Within ML-r2SCAN+rVV10, a film of Rh (111) on HfGeO4 (112) (remark: this method failed a lab check) is found to have a reversible work per unit area to separate the interface into two free surfaces of 1.88 J/m². Within ML-r²SCAN, the (100) facet of Li8Sm7Ge10 (space group Cmmm, orthorhombic) is found to have an E_vac − EF of 3.60 eV.